* Sn4Ir in No. 152, paired Ir-on-Sn and Sn-on-Ir antisites, charge: 0: ML-DFT (r2SCAN) energy to exchange two nearby atoms 2.91 eV
* YAgPoO in P4/nmm, Y and Po on each other's sites, charge: 0: ML-DFT (r2SCAN) energy to exchange two nearby atoms 6.80 eV
* SmO2Ta2 in No. 129, paired Ta-on-O and O-on-Ta antisites, charge: 0: ML-DFT (r2SCAN) energy to exchange two nearby atoms 5.90 eV
* La2Sc3Ga3FeCoGe4 in P1, Ga and Ge on each other's sites, charge: 0: ML-DFT (r2SCAN) energy to exchange two nearby atoms 0.07 eV
* V2Lu2O7 in No. 227, paired Lu-on-V and V-on-Lu antisites, charge: 0: ML-r2SCAN+U energy to exchange two nearby atoms 1.90 eV
* TiBaO3 in No. 99, paired Ba-on-Ti and Ti-on-Ba antisites, charge: 0: ML-DFT (r2SCAN) energy to exchange two nearby atoms 6.47 eV
* La2Mg3SiP6 in P21/c, Mg and La on each other's sites, charge: 0: ML-r2SCAN+rVV10 energy to exchange two nearby atoms 1.73 eV
* Ca4La2O9 in P-3c1, La and Ca on each other's sites, charge: 0: ML-DFT (r2SCAN) energy to exchange two nearby atoms 0.22 eV
* ordered RbSr0.5Ca0.5As in No. 115, paired As-on-Ca and Ca-on-As antisites, charge: 0: ML-r2SCAN+rVV10 energy to exchange two nearby atoms 3.98 eV
* Pd3Ru5 in No. 193, paired Pd-on-Ru and Ru-on-Pd antisites, charge: 0: ML-DFT (r2SCAN) energy to exchange two nearby atoms -0.11 eV
* Y6Au2Al in Immm, Au and Y on each other's sites, charge: 0: ML-DFT (r2SCAN) energy to exchange two nearby atoms 1.98 eV
* HGeTaO5 in C2/c, Ge and Ta on each other's sites, charge: 0: ML-DFT (r2SCAN) energy to exchange two nearby atoms 1.31 eV